Formula & Method & Ideal work of separation (unrelaxed) [J m-2] \\
\hline
MoSi2N4 monolayer/TiC(100) & ML-r2SCAN+rVV10 & 0.39 \\
monolayer antimonene on TaC(100) & ML-r2SCAN+rVV10 & 0.86 \\
BiOBr monolayer/Ti2CCl2 & ML-r2SCAN+rVV10 & 0.23 \\
SnO monolayer/Al(100) & ML-r2SCAN+rVV10 & 0.51 \\
PbI2 monolayer/VS2 & ML-r2SCAN+rVV10 & 0.21 \\
PbI2 monolayer/ZrSiTe & ML-r2SCAN+rVV10 & 0.19 \\
InSe monolayer/In(101) & ML-r2SCAN+rVV10 & 0.35 \\
monolayer SnS on TiC(100) & ML-r2SCAN+rVV10 & 0.70 \\
TiS3 monolayer/Td-MoTe2 & ML-r2SCAN+rVV10 & 0.32 \\
WSSe monolayer (Se side down)/Ir(110) & ML-r2SCAN+rVV10 & 1.52 \\
monolayer HfSe2 on Ti2CCl2 & ML-r2SCAN+rVV10 & 0.24 \\
monolayer WSi2N4 on HfN(100) & ML-r2SCAN+rVV10 & 0.70 \\
MoSSe monolayer (S side down)/Ni(110) & ML-r2SCAN+rVV10 & 1.75 \\
PtTe2 monolayer/Cu3Au(111) & ML-r2SCAN+rVV10 & 1.16 \\
monolayer SnO on NbS2 & ML-r2SCAN+rVV10 & 0.30 \\
HfS2 monolayer/Ru(11-20) & ML-r2SCAN+rVV10 & 2.78 \\
monolayer α-In2Se3 (octahedral In down) on CoSi2(111) & ML-r2SCAN+rVV10 & 1.21 \\
PdSe2 monolayer/ZrC(100) & ML-r2SCAN+rVV10 & 1.30 \\
monolayer PtS2 on NbN(100) & ML-r2SCAN+rVV10 & 1.98 \\
MoSSe monolayer (Se side down)/MoSi2(110) & ML-r2SCAN+rVV10 & 0.77 \\
GeSe monolayer/Co(10-10) & ML-r2SCAN+rVV10 & 3.07 \\
monolayer arsenene on Zr(0001) & ML-r2SCAN+rVV10 & 4.05 \\
ZrNCl monolayer/ZrTe2 & ML-r2SCAN+rVV10 & 0.21 \\
MoSSe monolayer (S side down)/Ti(0001) & ML-r2SCAN+rVV10 & 3.07 \\
HfSe2 monolayer/Pt(100) & ML-r2SCAN+rVV10 & 1.46 \\
WSe2 monolayer/Re(0001) & ML-r2SCAN+rVV10 & 1.17 \\
MoSSe monolayer (Se side down)/ZrSiS & ML-r2SCAN+rVV10 & 0.30 \\
ZrS3 monolayer/Ti3C2Cl2 & ML-r2SCAN+rVV10 & 0.27 \\
arsenene monolayer/Pd(110) & ML-r2SCAN+rVV10 & 2.64 \\
GaTe monolayer/NbN(100) & ML-r2SCAN+rVV10 & 0.86 \\
monolayer Bi2Te3 on As(0001) & ML-r2SCAN+rVV10 & 0.28 \\
HfSe2 monolayer/ZrN(100) & ML-r2SCAN+rVV10 & 1.46 \\